Output of a DFT surrogate (not calculations).

tetragonal Sc2Cu2Sb in P4/mbm by ML-PBEsol => intrinsic resistivity at 300 K 40.4 uOhm cm
ZrNH in P-62m, (10-10) surface, from the bulk band edges by ML-HSE06 => ionisation energy 4.79 eV
C24H38Si2 in P-1, (10-2) surface by ML-r²SCAN+rVV10 => ionisation energy 4.42 eV
Li3Al(BO3)2 in P-1 by ML-HSE06 => high-frequency dielectric constant 2.45
monoclinic LiSm2SbO6 in P21/c, (001) facet by ML-r2SCAN => specific surface energy 1.28 J/m²
tetragonal LaZnPO in P4/nmm, nickel dopant on a zinc site (NiZn) by ML-r²SCAN with HSE06 band edges (remark: further charges may be stable) => trap level Et − Ev (0/1-) 0.68 eV
Ge0.875Sn0.125/Si0.96875Ge0.03125 on Si(001) by ML-HSE06 + SOC (remark: this method failed a lab check) => barrier height for electrons going from Ge0.875Sn0.125 to Si0.96875Ge0.03125 -0.25 eV
tetragonal ordered SnSb0.5As1.5 in I4/mmm by ML-r²SCAN+rVV10 => predicted Eg 0.00 eV
orthorhombic DyReO5 in C2221 by ML-PBE0 => low-frequency dielectric constant 7.4
Fe(110) on Si3N4(10−10) (β-silicon nitride structure) by ML-r²SCAN+rVV10 with HSE06 band edges => n-type SBH 3.35 eV
non-crystalline Sn0.56Si0.24Ga0.12In0.08O1.9 by ML-r²SCAN+rVV10 (remark: a learned potential made the glass) => ΔEf -2.03 eV atom⁻¹
orthorhombic Ca4Mg7NbO11 in Pbcm by ML-r2SCAN => high-frequency dielectric constant 4.52